Surrogate-model predictions

ML-predicted HSE06 run on HfZrO4 [Pc], nearest-neighbor pair of a fluorine atom at an interstitial site and a potassium atom occupying a zirconium site, an ordered alloy (remark: shallow levels aren't counted) finished: location of ε(0/-1) above the valence band edge = 1.28 eV
estimated HSE06 run on A-La2O3, C at an O site next to interstitial O finished: energy released by the reaction C_O(+4) + O_i(-2) → C_O–O_i(+2) = 3.27 eV